README: all listed values are machine-learned estimates of what the stated method would give and should not be cited as calculations or measurements. Some random noise has been added.

The surrogate hybrid DFT (HSE06) prediction for the binding energy (positive if they attract) (between neutral defects) of the Cu–Fe complex (Cuᵢ–Feᵢ) in zinc-blende Si₀.₅Ge₀.₅ (an ordered alloy) is 0.7 eV.
If surrogate hybrid DFT (HSE06) is used for a complex of an interstitial O atom and vanadium at the Ge position in zinc-blende SiGe (No. 216, alloy with ordered site occupancy), the resulting association energy (neutral pair from neutral constituents, energy cost of separating the pair) is about 2.4 eV.
If you need the binding energy E$_{b}$ (isolated defects minus complex) for neutral pair from neutral constituents for the complex formed by a Pt-on-Ge substitution and Zr in an interstitial position (Pt$_\text{Ge}$–Zr$_\text{i}$) in zinc-blende SiGe (F$\bar{4}$3m, #216, an ordered alloy), surrogate hybrid DFT (HSE06) gives 1.8 eV.
For the complex formed when one nitrogen atom in an interstitial position joins a vacancy whose nearest neighbours include four N in diamond-cubic Ge (#227) (remark: all defects neutral), the surrogate hybrid DFT (HSE06) interstitial trapping energy is 2.2 eV.
Going by surrogate hybrid DFT (HSE06), the total complex binding energy (summed formation energies of the neutral constituents minus that of the neutral cluster) for a complex of one vacancy and one S and two Be on adjoining lattice sites in elemental silicon-I should be 6.06 eV.
With surrogate hybrid DFT (HSE06), the complex binding energy (> 0 is attractive) for neutral defects for Co on Ge's site next to interstitial Al in diamond-cubic Ge (Fd-3m) is about 2.5 eV.
Within the surrogate hybrid DFT (HSE06) approximation, the total cluster binding energy for the vacancy-centred GeZn2V cluster in diamond cubic Si (Fd-3m) (remark: all defects neutral) takes the value about 4.2 eV.
Modelling the Zn–Y complex (Zn_i–Y_Ge) in diamond-cubic germanium with surrogate hybrid DFT (HSE06), one finds that the pair binding energy (positive means attraction) for neutral pair from neutral constituents is about 3.4 eV.
Surrogate hybrid DFT (HSE06) | a nearest-neighbor Cu_i–W_i pair in silicon | pairing energy (neutral defects, positive if bound) | 0.45 eV
We consider a defect pair of the Ti interstitial and the C interstitial (Ti(i)–C(i)) in silicon (Si), for which the surrogate hybrid DFT (HSE06) E_b for neutral pair from neutral constituents (isolated defects minus complex) is about 1.6 eV.
The short answer is that the surrogate hybrid DFT (HSE06) interstitial binding energy (relative to the existing neutral cluster and a distant neutral interstitial, positive if bound) for a cluster of one Zn substituted next to a vacancy in α-germanium with the Al_i defect attached is 4.5 eV.
